ML estimates for materials that may not exist:

ML-r2SCAN+U run on AsRhO5 (space group Cm, monoclinic) finished: hole density-of-states effective mass = 6 m_0
ML-r2SCAN+rVV10 run on Se7H4NiBr4O3 (space group P-1, triclinic) finished: hole density-of-states effective mass = 4 m_0
ML-r2SCAN+rVV10 run on Pb3I4Br2O9 (space group P3) finished: hole density-of-states effective mass = 3.6 m_0
ML-r²SCAN run on PrHf3F15 (space group R3m, rhombohedral) finished: hole density-of-states effective mass = 19 m_0